Neural-network predictions for known or invented materials

1. H5KN2 (Pnma, orthorhombic): ML-hybrid DFT (HSE06) high-frequency dielectric constant 2.40
2. thallium platinum niobium oxide (Tl3PtNbO5) (Cm, monoclinic): ML-hybrid DFT (HSE06) high-frequency dielectric constant 6.83
3. sodium zinc sulfide (Na2Zn3S4) (Ibam, orthorhombic): ML-hybrid DFT (HSE06) high-frequency dielectric constant 4.42
4. Ag2GeMgO4 (I-4, tetragonal): ML-hybrid DFT (HSE06) high-frequency dielectric constant 3.59
5. Sr4Ga6WO16 (P21/c): ML-DFT (r2SCAN) ε_∞ (r2SCAN) 3.30
6. beryllium tin sulfide (Be2SnS4) (Cm, monoclinic): ML-DFT (r2SCAN) ε_∞ (r2SCAN) 6.20
7. thallium cobalt fluoride (TlCoF3) (P6_3/mmc, hexagonal): ML-hybrid DFT (HSE06) high-frequency dielectric constant 3.04
8. AgBGaO5Sb (P3m1, trigonal): ML-DFT (r2SCAN) ε_∞ (r2SCAN) 4.19
9. barium gallium fluoride (Ba3GaF9) (Pnma, orthorhombic): ML-DFT (r2SCAN) high-frequency dielectric constant 2.32
10. InSbO3 (Cmc21): ML-r2SCAN and r2SCAN+rVV10 high-frequency dielectric constant 4.94
11. C2CaO6Zn (C2/c, monoclinic): ML-hybrid DFT (HSE06) high-frequency dielectric constant 2.79
12. radium strontium bismuth sulfide (RaSr4Bi2S8) (Cmc2_1, orthorhombic): ML-hybrid DFT (HSE06) high-frequency dielectric constant 6.09